Task: estimate the ML-DFT-HSE06 result for Re₁₀H₁₆AuO₁₀ (P1̄, No. 2).
Answer: high-frequency dielectric constant 5.37

Task: estimate the ML-DFT-HSE06 result for CaAs2S4 (P1).
Answer: high-frequency dielectric constant 6.77

Task: estimate the ML-r²SCAN and r²SCAN+rVV10 result for YCuHfS4 (Imma).
Answer: high-frequency dielectric constant 8.5

Q: What does ML-DFT-HSE06 give for Ra₂LuGa₄BiAs₂O₁₆ (P1̄, No. 2)?
A: The high-frequency dielectric constant is 3.57.

Task: estimate the ML-r²SCAN and r²SCAN+rVV10 result for LiZn₂AlSe₄ (I4̄2m, No. 121).
Answer: high-frequency dielectric constant 5.46

Q: What does ML-DFT-r2SCAN give for Na₂SO₄ (C2/c, No. 15)?
A: The high-frequency dielectric constant is 2.20.

Q: What does ML-DFT-r2SCAN give for KF (P63/mmc)?
A: The ion-clamped dielectric constant (r²SCAN) is 1.92.

Task: estimate the ML-DFT-HSE06 result for CSe2 (Cmce).
Answer: high-frequency dielectric constant 4.11